Q: What does ML-r²SCAN, quasi-harmonic to first order give for CuAgAu in C2/m?
A: The mean linear thermal expansion at 300 K by r2SCAN is 18.4 10⁻⁶/K.

Task: estimate the ML-HSE06+SOC result for In0.4375Ga0.5625As0.1875P0.8125/In0.375Al0.375Ga0.25P on GaAs(001) (remark: this method failed a lab check).
Answer: hole barrier from the first layer into the second 0.31 eV

Q: What does ML-r²SCAN+rVV10 give for TiN (001) on an orthorhombic perovskite-type NaTaO<sub>3</sub> (010) substrate (remark: this method failed a lab check)?
A: The work of separation is 0.69 J/m².

Task: estimate the ML-r²SCAN+rVV10 result for Ba<sub>5</sub>Te<sub>6</sub>P<sub>2</sub>Pb<sub>4</sub> in I4/mcm (remark: without LO-TO splitting).
Answer: top optical phonon 311 cm-1

Task: estimate the ML-r²SCAN+rVV10 result for Cr (110) on a wurtzite-type BeO (11−20) substrate (remark: this method failed a lab check).
Answer: work of separation 1.11 J/m²

Q: What does ML-r²SCAN+rVV10 give for a-Ga<sub>0.79</sub>Zn<sub>0.11</sub>In<sub>0.05</sub>Sn<sub>0.05</sub>O<sub>1.47</sub> (remark: a learned potential made the glass)?
A: The density is 5.46 g/cm³.

Q: What does ML-r²SCAN with HSE06 band edges give for a Eu atom occupying a Sr lattice site in Sr<sub>2</sub>ZnN<sub>2</sub> in I4/mmm (growth conditions giving the lowest defect formation energy) (remark: further charges may be stable)?
A: The formation energy with Fermi level in mid gap is 0.06 eV.

Task: estimate the ML-r²SCAN+rVV10 result for the (10-11) surface plane of K<sub>2</sub>Bi<sub>3</sub>Sb<sub>3</sub>Pt<sub>6</sub> in P6<sub>3</sub>/mmc.
Answer: work function 3.88 eV

Q: What does ML-DFT-r2SCAN give for an amorphous SiO<sub>2</sub>/HfO<sub>2</sub> stack with an oxide layer whose cations are 75% lithium and 25% beryllium (remark: a learned potential made the glass; this method failed a lab check; the HfO2 is largely crystalline)?
A: The threshold shift is -0.677 V.

Q: What does ML-r²SCAN+rVV10 give for a-Ga<sub>0.24</sub>Ag<sub>0.23</sub>Se<sub>0.53</sub> (remark: a learned potential made the glass)?
A: The formation energy is -0.41 eV/atom.

Task: estimate the ML-r²SCAN+rVV10 result for TiAl<sub>3</sub> (101) deposited on Zr<sub>5</sub>Al<sub>3</sub>C (0001) (remark: this method failed a lab check).
Answer: work of separation 3.48 J/m²

Task: estimate the ML-HSE06+SOC result for Ge<sub>0.71875</sub>Si<sub>0.28125</sub>/Ge<sub>0.8125</sub>Si<sub>0.1875</sub>, (110) orientation, at the in-plane lattice constant of GaAs (remark: this method failed a lab check).
Answer: hole barrier from the first layer into the second -0.06 eV